Ir21Mo7Fe5Ga [I4/mmm, tetragonal] by ML-r2SCAN meta-GGA → plasma energy 3.02 eV
Ho2Ti3Ag [P4mm] by ML-r2SCAN meta-GGA → plasma energy 2.45 eV
V4Al5Nb5Ti6P5 [C2/c, monoclinic] by ML-r2SCAN meta-GGA → plasma energy 1.85 eV
Ti4Nb4Y [Fmmm] by ML-r2SCAN meta-GGA → plasma energy 3.41 eV
WIr4Ni4Co6Cr [I4/mmm, tetragonal] by ML-r2SCAN meta-GGA → plasma energy 3.81 eV
W2Ir9Sn2V13Al4 [P4/mmm, tetragonal] by ML-r2SCAN meta-GGA → plasma energy 2.69 eV
SnPt4Sr2Ge3 [P-4m2, tetragonal] by ML-r2SCAN meta-GGA → plasma energy 4.71 eV
AlZnAu4 [C2/c, monoclinic] by ML-r2SCAN meta-GGA → plasma energy 6.50 eV
CaCo6Ga6 [Immm] by ML-r2SCAN meta-GGA → plasma energy 3.35 eV
SFRO (Sr2FeReO6) [C2/m, monoclinic] by ML-r2SCAN+U → plasma energy 1.67 eV
V9Ga3Fe6PdAu2 [R-3m] by ML-r2SCAN meta-GGA → plasma energy 2.36 eV
Nb6V2Sb9Pd16Au3 [Immm, orthorhombic] by ML-r2SCAN meta-GGA → plasma energy 2.11 eV
K5Na [P-42_1m, tetragonal] by ML-r2SCAN meta-GGA → plasma energy 3.78 eV
ThScNbB4 [Amm2] by ML-r2SCAN meta-GGA → plasma energy 3.66 eV
BiLu2O2 [I-43m, cubic] by ML-r2SCAN meta-GGA → plasma energy 4.54 eV
Ga2In4Ag3 [C2/c, monoclinic] by ML-r2SCAN meta-GGA → plasma energy 5.84 eV
Cu2Ir [C2/m, monoclinic] by ML-r2SCAN meta-GGA → plasma energy 4.49 eV
Zr2Se3 [C2/m] by ML-r2SCAN+rVV10, from the Fermi surface → average plasma frequency 3.68 eV
Nb3Ti [Cmcm, orthorhombic] by ML-r2SCAN meta-GGA → plasma energy 5.45 eV
Ni8Co4SrB6 [P-4, tetragonal] by ML-r2SCAN meta-GGA → plasma energy 2.20 eV
Eu2IrGa3 [P63/mmc] by ML-r2SCAN meta-GGA → plasma energy 2.25 eV
Sc6As3SeS2 [C2/m] by ML-r2SCAN meta-GGA → plasma energy 4.29 eV
AgNiMg4Y12 [Immm, orthorhombic] by ML-r2SCAN meta-GGA → plasma energy 1.50 eV
Ta4Ge18Ir3Pt3Se7S [P-1, triclinic] by ML-r2SCAN meta-GGA → plasma energy 1.79 eV